Surrogate-model predictions

alpha-quartz SiO2 in P3221, Ca on Si's site next to Nb on Si's site
functional: ML-HSE06 hybrid DFT
remark: shallow levels aren't counted
E(-3/-2) - E_VBM: 7.62 eV

Si2N2O in Cmc21, C on N's site next to W on Si's site
functional: ML-HSE06 hybrid DFT
remark: shallow levels aren't counted
E(-3/-2) - E_VBM: 6.57 eV

wurtzite GaN, nitrogen antisite on the gallium site next to a nitrogen vacancy (N_Ga–V_N)
functional: estimated HSE06 hybrid DFT
remark: shallow levels aren't counted
E(-1/0) - E_VBM: 2.79 eV

monoclinic HfO2, bromine at the oxygen position next to a hafnium antisite on the oxygen site (Br_O–Hf_O)
functional: estimated HSE06 hybrid DFT
remark: shallow levels aren't counted
E(+5/+7) - E_VBM: 2.03 eV